Machine-learning estimates, not calculations

[surrogate r2SCAN+rVV10] orthorhombic PtGe(011) with an orthorhombic Mo2C(101) overlayer: ideal work of separation = 3.62 J/m^2
[surrogate r2SCAN+rVV10] tetragonal Ba2SnO4(001) with a pyrite-type RuTe2(100) overlayer: ideal work of separation = 0.39 J/m^2
[surrogate r2SCAN+rVV10] cubic Mg3NF3(100) with a cubic MgPd(100) overlayer (remark: this method failed a lab check: work of separation): ideal work of separation = 1.25 J/m^2
[surrogate r2SCAN+rVV10] fcc Ni(100) with a hexagonal HfB2(11-20) overlayer: ideal work of separation = 4.24 J/m^2
[surrogate r2SCAN+rVV10] trigonal AgScSe2(0001) with a tetragonal Ga2Te5(100) overlayer: ideal work of separation = 0.65 J/m^2
[surrogate r2SCAN+rVV10] Cmc21 K2Se3(110) on I41/a CaMoO4(112): ideal work of separation = 0.6 J/m^2
[surrogate r2SCAN+rVV10] Fm-3m LaMg3(110) on P-3m1 CaCd2P2(0001) (remark: this method failed a lab check: work of separation): ideal work of separation = 1.35 J/m^2
[surrogate r2SCAN+rVV10] tetragonal AgAlSe2(101) with a rock-salt TbTe(100) overlayer (remark: this method failed a lab check: work of separation): ideal work of separation = 0.86 J/m^2
[surrogate r2SCAN+rVV10] orthorhombic AlInN2(010) [wurtzite (10-10)] with a β-TeO3(01-12) overlayer: ideal work of separation = 2.34 J/m^2
[surrogate r2SCAN+rVV10] cubic perovskite-structured SrMoO3(110)/Ir(001) interface (remark: this method has passed no lab check, and failed one on pairs that react): ideal work of separation = 2.86 J/m^2
[surrogate r2SCAN+rVV10] Pm-3m CoGa(111) on P-3m1 PdTe2(0001): ideal work of separation = 2.68 J/m^2
[surrogate r2SCAN+rVV10] hexagonal ZnS(0001)B with a rhombohedral YOF(0001) overlayer: ideal work of separation = 0.41 J/m^2
[surrogate r2SCAN+rVV10] Pm-3m VRh3(100) on Fm-3m YSe(100): ideal work of separation = 2.41 J/m^2
[surrogate r2SCAN+rVV10] P63/mmc Ti(10-11) on P-421c Pd4S(100): ideal work of separation = 5.3 J/m^2
[surrogate r2SCAN+rVV10] cubic Si(111) with a hcp Os(0001) overlayer (remark: this method failed a lab check: work of separation): ideal work of separation = 4.06 J/m^2
[surrogate r2SCAN+rVV10] hexagonal Tb(0001) with an α2-Ti3Al(0001) overlayer: ideal work of separation = 2.91 J/m^2
[surrogate r2SCAN+rVV10] cubic La(110) with an orthorhombic IrGe(011) overlayer: ideal work of separation = 3.46 J/m^2
[surrogate r2SCAN+rVV10] hexagonal NbSe2(0001) with a tetragonal Zr5Te4(110) overlayer: ideal work of separation = 1.05 J/m^2
[surrogate r2SCAN+rVV10] Fm-3m K2Se(111) on P-3m1 SnS2(0001): ideal work of separation = 0.27 J/m^2
[surrogate r2SCAN+rVV10] orthorhombic As2O5(100) with a cubic HfC(100) overlayer (remark: this method failed a lab check: work of separation): ideal work of separation = 2.31 J/m^2
[surrogate r2SCAN+rVV10] wolframite-structured InTaO4(−111)/Ni(111) interface (remark: this method failed a lab check: a work of adhesion's change between two substrates): ideal work of separation = 1.53 J/m^2
[surrogate r2SCAN+rVV10] monoclinic ScTaO4(010) with a C15 MgCu2(100) overlayer (remark: this method failed a lab check: work of separation): ideal work of separation = 1.46 J/m^2
[surrogate r2SCAN+rVV10] orthorhombic LaInO3(110) with a cubic MgAl2O4(111) overlayer: ideal work of separation = 2.31 J/m^2
[surrogate r2SCAN+rVV10] rock-salt KH(100) with a hexagonal PtSb(10-10) overlayer (remark: this method failed a lab check: work of separation): ideal work of separation = 0.39 J/m^2
[surrogate r2SCAN+rVV10] orthorhombic BiVO4(010) with an A15 Nb3Au(110) overlayer (remark: this method failed a lab check: work of separation): ideal work of separation = 2.72 J/m^2
[surrogate r2SCAN+rVV10] B-ended CuAl2-structured Ta2B(001)/Ir(111) interface (remark: this method has passed no lab check, and failed one on pairs that react): ideal work of separation = 5.24 J/m^2
[surrogate r2SCAN+rVV10] P-3m1 NiTe2(0001) on I-42d AgAlSe2(101) (remark: this method failed a lab check: work of separation): ideal work of separation = 0.39 J/m^2
[surrogate r2SCAN+rVV10] B2 TiRe(111) with a cubic Nb3Sn(111) overlayer: ideal work of separation = 6.21 J/m^2
[surrogate r2SCAN+rVV10] P63mc CdSe(11-20) on I41/a SrMoO4(112): ideal work of separation = 0.51 J/m^2
[surrogate r2SCAN+rVV10] F-43m BAs(100) on R-3m KLaTe2(10-14): ideal work of separation = 0.79 J/m^2
[surrogate r2SCAN+rVV10] hexagonal Ru7B3(0001) with a hexagonal Sr(10-10) overlayer: ideal work of separation = 2.78 J/m^2
[surrogate r2SCAN+rVV10] cubic GaAs(100) with a cubic CsF(100) overlayer: ideal work of separation = 0.37 J/m^2